Estimates for ideal, clean interfaces

According to surrogate r²SCAN+rVV10, the Ca(111)/NiGe(011) (MnP structure) interface (remark: this method has passed no lab check, and failed one on pairs that react) has a work of separation of 2.41 J/m². According to surrogate r²SCAN+rVV10, Sn(100) on SrMoO3(110) (cubic perovskite structure) (remark: this method has passed no lab check, and failed one on pairs that react) has a work of separation of 1.04 J/m². According to surrogate r²SCAN+rVV10, Pbcn FeAl3Si2(001) on top of Pnnm PtGe2(110) has a work of separation of 2.4 J/m². At the surrogate r²SCAN+rVV10 level, F-43m LuNiSb(110) on top of Fd-3m La2Zr2O7(110) shows a work of separation of 0.96 J/m². According to surrogate r²SCAN+rVV10, I4/mcm Hf2Ge(101) on Im-3m Ta(100) has a work of separation of 3.96 J/m². According to surrogate r²SCAN+rVV10, Fm-3m PrN(100) on P-43m Cu3NbS4(110) has a work of separation of 0.98 J/m². According to surrogate r²SCAN+rVV10, Pm-3m Sr3SnO(100) on top of R-3c LaAlO3(01-12) (remark: this method failed a lab check: work of separation) has a work of separation of 1.35 J/m². According to surrogate r²SCAN+rVV10, Pm-3m FeRh(110) on top of P6_3/mmc Co(10-10) has a work of separation of 4.85 J/m².